Estimates for ideal, clean interfaces

estimated r²SCAN+rVV10 predicts that an orthorhombic RuB2(001)/cubic ScAl3(100) junction has a work of separation of 4.14 J/m².

estimated r²SCAN+rVV10 predicts that P-6m2 ZrTe(10-11) on P3121 GaPO4(0001) (remark: this method failed a lab check: work of separation) has a work of separation of 2.73 J/m².

estimated r²SCAN+rVV10 gives a cubic LaSn3(110)/hexagonal NbSi2(10-10) junction a work of separation of 2.45 J/m².

estimated r²SCAN+rVV10 predicts that a fcc Pb(100)/SiO2(001) (I-42d) junction (remark: this method failed a lab check: work of separation) has a work of separation of 1.13 J/m².

estimated r²SCAN+rVV10 gives a rhombohedral MgPSe3(0001)/rhombohedral Ge4As2Te7(0001) junction a work of separation of 0.23 J/m².

estimated r²SCAN+rVV10 predicts that a CsCl-type NdCd(100)/monoclinic ZrS3(001) junction (remark: this method failed a lab check: work of separation) has a work of separation of 2.64 J/m².

estimated r²SCAN+rVV10 gives Imm2 Cu2GeTe3(101) on Pnma Cd2GeAs4(100) (remark: this method failed a lab check: work of separation) a work of separation of 0.77 J/m².

estimated r²SCAN+rVV10 predicts that Re(0001) in contact with CaMoO4(112) (scheelite structure) (remark: this method failed a lab check: a work of adhesion's change between two substrates) has a work of separation of 1.03 J/m².

estimated r²SCAN+rVV10 predicts that Fd-3m SrPd2(100) on C2/m Al2O3(100) (remark: this method failed a lab check: work of separation) has a work of separation of 0.83 J/m².

estimated r²SCAN+rVV10 predicts that a trigonal SiO2(01-11)/trigonal CaMg2Bi2(0001) junction has a work of separation of 1.79 J/m².

estimated r²SCAN+rVV10 gives R-3m CuInO2(01-12) on F-43m LuNiSb(110) a work of separation of 1.99 J/m².

estimated r²SCAN+rVV10 predicts that Fm-3m NiSi2(110) on Fm-3m ScSe(100) has a work of separation of 1.57 J/m².

estimated r²SCAN+rVV10 predicts that an orthorhombic Cu2GeTe3(101)/tetragonal Ni2B(110) junction has a work of separation of 2.91 J/m².

estimated r²SCAN+rVV10 predicts that La(111) in contact with NiGe(111) (MnP structure) (remark: this method has passed no lab check, and failed one on pairs that react) has a work of separation of 2.7 J/m².

estimated r²SCAN+rVV10 predicts that an orthorhombic Au2O3(010)/cubic BaF2(110) junction has a work of separation of 0.97 J/m².

estimated r²SCAN+rVV10 predicts that a hexagonal Pt2Si3(0001)/tetragonal Zr2Si(001) junction has a work of separation of 3.79 J/m².